{"compound": "Y4AuSeS2", "space_group": "P2/m", "method": "ML-r²SCAN", "plasma frequency [eV]": 3.05}
{"compound": "P6/mmm TiB2(10-11) on Pm-3m Ba3SnO(100), fit 2", "method": "ML-r2SCAN+rVV10", "remark": "this method failed a lab check", "work of separation [J/m²]": 1.73}
{"compound": "TlScZrSe5", "space_group": "Cmcm", "system": "Zn substitutional on Se (Zn_Se)", "method": "ML-HSE06", "remark": "further charges may be stable", "transition level above valence band (+1/0) [eV]": 0.95}
{"compound": "Ca4SiTe2", "space_group": "I41/amd", "method": "ML-r²SCAN", "bulk modulus [GPa]": 35.3}
{"compound": "Ba3Ni4", "space_group": "R-3", "system": "(14-50) surface plane", "method": "ML-r²SCAN", "work function [eV]": 2.26}
{"compound": "La15Co3Cu10Pt2", "space_group": "P4mm", "method": "ML-PBEsol", "predicted band gap [eV]": 0.00}
{"compound": "TiRhIrGa", "space_group": "I-4m2", "system": "(1 0 1) surface plane", "method": "ML-r²SCAN", "surface energy [J/m2]": 2.40}
{"compound": "Sr12Bi4PN3", "space_group": "Im-3m", "method": "ML-r²SCAN", "electronic permittivity": 10.1}
{"compound": "Ca2AgCd3As4", "space_group": "C2/m", "method": "ML-r2SCAN+rVV10", "bulk modulus [GPa]": 60}
{"compound": "Al5Te2W3Au5O30", "space_group": "C2/m", "method": "ML-r2SCAN+rVV10", "hole mass [m_e]": 2.83}
{"compound": "β-Al0.75In0.5Ga0.75O3/β-Al1.25In0.25Ga0.5O3 on β-Al0.5Ga1.5O3(001)", "method": "an ML model of a dielectric-dependent hybrid+SOC", "remark": "this method failed a lab check", "electron barrier from the first layer into the second [eV]": 0.66}
{"compound": "AgGa2AsSe2", "space_group": "I-4m2", "system": "Sr substitutional on Ag (Sr_Ag), at the defect's most favorable μ limit", "method": "ML-r2SCAN+rVV10 with HSE06 band edges", "remark": "further charges may be stable", "formation energy with Fermi level in mid gap [eV]": 1.49}
{"compound": "Mg7V2P9O35", "space_group": "P4122", "system": "(110) surface", "method": "ML-r²SCAN", "surface energy [J/m2]": 0.83}
{"compound": "BaYTiMn2AgO8", "space_group": "Pmn21", "method": "ML-r2SCAN+U", "bulk modulus [GPa]": 151}
{"compound": "YHfO2N", "space_group": "I212121", "system": "(103) surface", "method": "ML-r²SCAN", "ionization energy [eV]": 4.56}
{"compound": "Ta6GaSn", "space_group": "Pm-3", "system": "(2 2 1) surface plane", "method": "ML-r²SCAN", "surface energy [J/m2]": 2.16}
{"compound": "tribarium tungstate", "space_group": "P21/c", "system": "F substitutional on O (F_O)", "method": "ML-r2SCAN with HSE06 band edges", "remark": "further charges may be stable", "transition level above valence band (+1/0) [eV]": 3.68}
{"compound": "Ni2Ge(001)/CuSe2(010) interface", "method": "ML-r2SCAN+rVV10", "remark": "this method failed a lab check", "work of separation [J/m²]": 1.99}
{"compound": "largely disordered SrPb gate electrode on ZrO2, interfacial oxygen 7 nm⁻²", "method": "ML-r²SCAN", "remark": "a learned potential made the glass; this method failed a lab check", "effective work function [eV]": 3.96}
{"compound": "crystalline NbVN2 gate electrode on ZrO2, interfacial oxygen 2 nm⁻²", "method": "ML-r²SCAN", "remark": "a learned potential made the glass", "unrelaxed work of separation [J/m²]": 3.36}
{"compound": "AlIn7Ga2Au14O36", "space_group": "Pc", "system": "interstitial H, in the growth that favours it most", "method": "ML-r2SCAN with HSE06 band edges", "remark": "further charges may be stable", "formation energy with Fermi level in mid gap [eV]": 0.50}
{"compound": "junction between GaSb0.5As0.5 and In0.1875Al0.0625Ga0.75As0.75Sb0.25 (substrate: InP(001))", "method": "ML-HSE06+SOC", "remark": "this method failed a lab check", "hole barrier from the first layer into the second [eV]": 0.15}
{"compound": "PbHfCl6", "space_group": "C2", "method": "ML-r2SCAN+rVV10", "hole mass [m_e]": 1.98}
{"compound": "W3Ti gate electrode on Al2O3, interfacial oxygen 4.5 nm⁻²", "method": "ML-r²SCAN", "remark": "a learned potential made the glass; this method failed a lab check", "effective work function [eV]": 4.26}
{"compound": "Mg4Mn2V3O9", "space_group": "R-3m", "method": "ML-r2SCAN+U, with HSE06's ε∞", "static permittivity": 11.7}
{"compound": "CsRbTlAlS4", "space_group": "C2/c", "method": "ML-r²SCAN", "mean electron mass [m_e]": 0.66}
{"compound": "junction between Ga0.8125Al0.1875As and In0.3125Al0.6875As0.375Sb0.625 (substrate: GaAs(001))", "method": "ML-HSE06+SOC", "remark": "this method failed a lab check", "hole barrier from the first layer into the second [eV]": -0.76}
{"compound": "amorphous Si63Al37 oxynitride with 22% N", "method": "ML-r²SCAN", "remark": "a learned potential made the glass", "static dielectric constant": 6.34}
{"compound": "amorphous La0.63Al0.31Ta0.06O1.446N0.076", "method": "ML-r2SCAN with HSE06's shift", "remark": "a learned potential made the glass; this method failed a lab check", "predicted Tauc gap [eV]": 4.51}
{"compound": "Ba2CaLaAl4Pd4", "space_group": "F-43m", "system": "(2 1 0) surface plane", "method": "an ML model of the study of adsorption in HSE06 (starting from r2SCAN's structures)", "adsorption energy of COOH by HSE06 [eV]": -2.09}
{"compound": "CsCaInP2O8", "space_group": "P1", "method": "ML-r2SCAN, quasi-harmonic to first order", "mean linear thermal expansion at 300 K by r2SCAN [10⁻⁶/K]": 11.2}
{"compound": "MgZn3Ti4O12", "space_group": "R3", "method": "ML-r2SCANh", "electronic permittivity": 4.92}